Rough figures, taken from calculations and perturbed at random.

If approximate r²SCAN is used for a Σ7(123) grain boundary in Mo with S in hole 1 and Cl for its roomy atom, the resulting segregation energy per defect is about -2.49 eV.
Approximate HSE06 (Ansatz, on a learned potential's structure, coarse mesh) | a Σ13(320) grain boundary in Ir with substitutional Cl at the loose site | segregation energy per defect | about -3.6 eV
Property: segregation energy per defect; system: a Σ13(134) boundary in molybdenum with oxygen occupying interstice 3, the host atom at the loose site replaced by carbon and the one at the tight site removed; approximate r2SCAN (VASP, on a learned potential's structure, cutoff ev: 450, mesh ang: 32, relaxed ang: 5, semicore: True) value: -1.45 eV.
Based on approximate r²SCAN, the segregation energy per defect for a Σ5 twist (100) grain boundary in Cu with S in hole 3 and its tight atom taken out is estimated at about -0.9 eV.
Checked the approximate r2SCAN (VASP, on a learned potential's structure, coarse mesh, spin orbit: True) segregation energy per defect for the sulfur-substituted Σ5(210) grain boundary in iridium (roomy site) and got -2.4 eV.
Evaluating the segregation energy per defect for a Σ3(111) twin boundary in Mo with O occupying interstitial position 1 with approximate r2SCAN (VASP, on a learned potential's structure, cutoff ev: 450, mesh ang: 32, semicore: True) gives -2.25 eV.
Approximate r²SCAN predicts the segregation energy per defect for the F-doped Co Σ19(331) grain boundary (interstitial site 1) to be -1.87 eV.
[approximate r²SCAN] The segregation energy per defect for a Σ7(123) grain boundary in Mo with O in hole 1 is -2.7 eV.
Using approximate r²SCAN, we find that the segregation energy per defect for the Cu Σ5(210) GB (structure 2) co-doped with C (interstitial site 2) and O (loose substitutional site) is -0.76 eV.
